Nominal ML-estimated coefficient of thermal conductivity of CoTiGe (F-43m): 4.05 W/(m K)
Nominal ML-estimated coefficient of thermal conductivity of Hf0.95Zr0.05Cu: 157 W/(m K)
Nominal ML-estimated coefficient of thermal conductivity of Si2.94Ir0.06N3.71O0.22: 76 W/(m K)
Nominal ML-estimated coefficient of thermal conductivity of Al2CaBa2As4: 0.67 W/(m K)
Nominal ML-estimated coefficient of thermal conductivity of C3S7.2Se0.8: 1.71 W/(m K)
Nominal ML-estimated coefficient of thermal conductivity of Zn2Sr3Ge3Te3O20: 2.39 W/(m K)
Nominal ML-estimated coefficient of thermal conductivity of V0.97Sb0.8Ga1.2: 8.9 W/(m K)
Nominal ML-estimated coefficient of thermal conductivity of Eu1.9Ni0.1O3: 1.98 W/(m K)
Nominal ML-estimated coefficient of thermal conductivity of LaNi4As2: 7.4 W/(m K)
Nominal ML-estimated coefficient of thermal conductivity of Cu0.45Ag0.5InTe1.8Se0.2: 0.89 W/(m K)
Nominal ML-estimated coefficient of thermal conductivity of Cu3NbS3.59Se0.41: 2.27 W/(m K)